Machine-learning estimates, not calculations

At the estimated hybrid DFT (HSE06) level, the (Ta(Hf)–K(i)) defect complex in ferroelectric orthorhombic HfO2 shows a binding energy (positive if they attract) (Ta_Hf(-1) + K_i(+1) → Ta_Hf–K_i(0)) of 0.57 eV. According to surrogate hybrid DFT (HSE06), Sn on Ge's site next to interstitial vanadium (V, which isn't a vacancy) in zinc-blende SiGe in F-43m (an ordered alloy) has a binding energy (positive if they attract) (between neutral defects) of 0.14 eV. According to ML-hybrid DFT (HSE06), the (Hf(Si)–Lu(Si)) defect complex in α-quartz SiO2 has a binding energy (positive if they attract) (Hf_Si(0) + Lu_Si(-1) → Hf_Si–Lu_Si(-1)) of -0.15 eV. At the ML-estimated hybrid DFT (HSE06) level, the (Ga(C)–N(C)) defect complex in diamond (C) shows a binding energy (positive if they attract) (between neutral defects) of 5.57 eV. At the ML-estimated hybrid DFT (HSE06) level, the (Ta(Mo)–Na(i)) defect complex in 2H-MoS2 shows a binding energy (positive if they attract) (Fermi level at the valence band's top) of 0.38 eV. According to estimated hybrid DFT (HSE06), the (Cl(O)–In(Ti)) defect complex in rutile TiO2 in #136 has a binding energy (positive if they attract) (Fermi level at mid-gap) of 0.15 eV. According to estimated hybrid DFT (HSE06), the (Mg(C)–Sc(Si)) defect complex in 4H-SiC in #186 has a binding energy (positive if they attract) (Mg_C(-1) + Sc_Si(-1) → Mg_C–Sc_Si(-2)) of 0.09 eV. According to ML-estimated hybrid DFT (HSE06), the (Hf(Ga)–Lu(Ga)) defect complex in wurtzite GaN has a binding energy (positive if they attract) (Hf_Ga(+1) + Lu_Ga(0) → Hf_Ga–Lu_Ga(+1)) of 0.07 eV. According to surrogate hybrid DFT (HSE06), the (F(As)–H(i)) defect complex in zinc-blende AlAs in #216 has a binding energy (positive if they attract) (Fermi level at the conduction band's bottom) of 0.77 eV. At the surrogate hybrid DFT (HSE06) level, the (Al(Si)–Be(Si)) defect complex in β-Si3N4 in #176 shows a binding energy (positive if they attract) (Al_Si(-1) + Be_Si(-2) → Al_Si–Be_Si(-3)) of -1.29 eV. According to ML-estimated hybrid DFT (HSE06), C on O's site next to K on Al's site in theta-Al2O3 in C2/m has a binding energy (positive if they attract) (C_O(+3) + K_Al(-1) → C_O–K_Al(+2)) of 5.38 eV. According to ML-estimated hybrid DFT (HSE06), the (Re(Ga)–S(O)) defect complex in β-Ga2O3 has a binding energy (positive if they attract) (Re_Ga(+1) + S_O(0) → Re_Ga–S_O(+1)) of -0.06 eV. At the estimated hybrid DFT (HSE06) level, the (Be(In)–Be(In)) defect complex in cubic In2O3 shows a binding energy (positive if they attract) (Be_In(0) + Be_In(0) → Be_In–Be_In(0)) of 0.96 eV. At the ML-estimated hybrid DFT (HSE06) level, the (C(O)–W(Zr)) defect complex in monoclinic ZrO2 in #14 shows a binding energy (positive if they attract) (C_O(-2) + W_Zr(0) → C_O–W_Zr(-2)) of 0.54 eV. At the ML-predicted hybrid DFT (HSE06) level, a defect pair of Al at the Zn position and B at the Zn position in sphalerite (zinc monosulfide) shows a binding energy (positive if they attract) (Al_Zn(+1) + B_Zn(-1) → Al_Zn–B_Zn(0)) of 0.61 eV. According to ML-hybrid DFT (HSE06), the (C(La)–Co(i)) defect complex in rhombohedral LaAlO3 in #167 has a binding energy (positive if they attract) (C_La(+1) + Co_i(+1) → C_La–Co_i(+2)) of 1.75 eV. At the ML-estimated hybrid DFT (HSE06) level, Ge on Ga's site next to Zn on Ga's site in zinc-blende GaSb in F-43m shows a binding energy (positive if they attract) (Ge_Ga(+1) + Zn_Ga(-1) → Ge_Ga–Zn_Ga(0)) of 0.23 eV. According to ML-estimated hybrid DFT (HSE06), the (As(Si)–Co(i)) defect complex in diamond cubic Si has a binding energy (positive if they attract) (Fermi level at the conduction band's bottom) of 0.22 eV. According to ML-predicted hybrid DFT (HSE06), Se on S's site next to interstitial Co in 2H-WS2 in P63/mmc has a binding energy (positive if they attract) (Fermi level at the valence band's top) of -0.08 eV. At the surrogate hybrid DFT (HSE06) level, the (Si(W)–Cu(i)) defect complex in 2H-WSe2 shows a binding energy (positive if they attract) (between neutral defects) of 1.49 eV. According to surrogate hybrid DFT (HSE06), Ba on Ca's site next to a vacancy of Ca in CaF2 in Fm-3m has a binding energy (positive if they attract) (Ba_Ca(0) + v_Ca(0) → Ba_Ca–v_Ca(0)) of 0.84 eV. According to surrogate hybrid DFT (HSE06), the (As(Mg)–Sr(Mg)) defect complex in B1 MgO has a binding energy (positive if they attract) (As_Mg(-1) + Sr_Mg(0) + 2 e⁻ → As_Mg–Sr_Mg(-3)) of 0.63 eV. According to ML-estimated hybrid DFT (HSE06), the (C(Te)–C(Te)) defect complex in ZnTe in #216 has a binding energy (positive if they attract) (between neutral defects) of 0.83 eV. At the ML-hybrid DFT (HSE06) level, C on Ge's site next to S on O's site in α-quartz GeO2 in P3121 shows a binding energy (positive if they attract) (C_Ge(0) + S_O(+1) → C_Ge–S_O(+1)) of 1.38 eV. At the surrogate hybrid DFT (HSE06) level, the (W(In)–Y(In)) defect complex in InGaZnO4 in #10 (modeled as an ordered alloy) shows a binding energy (positive if they attract) (between neutral defects) of 0.11 eV. According to estimated hybrid DFT (HSE06), the (Ga(P)–Zr(Ga)) defect complex in zinc-blende GaP has a binding energy (positive if they attract) (Ga_P(0) + Zr_Ga(+1) → Ga_P–Zr_Ga(+1)) of 0.47 eV. At the ML-predicted hybrid DFT (HSE06) level, the (Ag(B)–Y(B)) defect complex in h-BN shows a binding energy (positive if they attract) (between neutral defects) of 1.62 eV. At the estimated hybrid DFT (HSE06) level, the (C(O)–O(i)) defect complex in hexagonal La2O3 in #164 shows a binding energy (positive if they attract) (C_O(+6) + O_i(-2) → C_O–O_i(+4)) of 3.69 eV. At the estimated hybrid DFT (HSE06) level, the (N(O)–Cu(i)) defect complex in HfSiO4 in #141 shows a binding energy (positive if they attract) (N_O(0) + Cu_i(+1) → N_O–Cu_i(+1)) of 1.49 eV. At the ML-predicted hybrid DFT (HSE06) level, the (Ga(Al)–Sb(Al)) defect complex in w-AlN shows a binding energy (positive if they attract) (Ga_Al(0) + Sb_Al(0) → Ga_Al–Sb_Al(0)) of 0.06 eV. At the estimated hybrid DFT (HSE06) level, the (Cl(As)–Sc(Ga)) defect complex in zinc-blende GaAs shows a binding energy (positive if they attract) (Cl_As(0) + Sc_Ga(0) → Cl_As–Sc_Ga(0)) of 0.54 eV. At the estimated hybrid DFT (HSE06) level, the (O(Ge)–H(i)) defect complex in diamond-cubic Ge in #227 shows a binding energy (positive if they attract) (Fermi level at mid-gap) of 2.05 eV.